Surrogate-model predictions

Within estimated HSE06 hybrid DFT, interstitial tantalum diffusion in cadmium telluride (CdTe) (q=+3) is found to have a migration barrier of 1.27 eV.

Interstitial copper diffusion in zircon-type hafnium silicate [I41/amd, #141] (q=0) was studied in ML-estimated r2SCAN meta-GGA, where its migration barrier equals 0.15 eV.

Carbon-vacancy-assisted migration of carbon-site niobium in 3C-silicon carbide [F-43m, #216] (q=0) was studied in estimated r2SCAN meta-GGA, where its migration barrier equals 5.48 eV.

Within ML-r2SCAN meta-GGA, interstitial barium diffusion in monoclinic hafnium oxide [P21/c, #14] (q=+2) is found to have a migration barrier of 2.17 eV.

Within ML-predicted r2SCAN meta-GGA, interstitial tellurium diffusion in θ-alumina [C2/m, #12] (q=+2) is found to have a migration barrier of 0.93 eV.

Interstitial tantalum diffusion in tetragonal zirconia [P42/nmc, #137] (q=+2) was studied in estimated r2SCAN meta-GGA, where its migration barrier equals 2 eV.

Interstitial manganese diffusion in zinc-blende boron arsenide [F-43m, #216] (q=+1) was studied in ML-estimated r2SCAN meta-GGA, where its migration barrier equals 1.89 eV.

Interstitial sulfur diffusion in gallium nitride (GaN) (q=+2) was studied in ML-estimated r2SCAN meta-GGA, where its migration barrier equals 1.27 eV.

Ga migration by the vacancy mechanism in GeO2 [P3121] (α-quartz, on O's site, paired with a vacancy of O, charge +1) was studied in ML-predicted HSE06 hybrid DFT, where its migration barrier equals 3.07 eV.

Interstitial cobalt diffusion in cuprite cuprous oxide [Pn-3m, #224] (q=+1) was studied in surrogate HSE06 hybrid DFT, where its migration barrier equals 0.69 eV.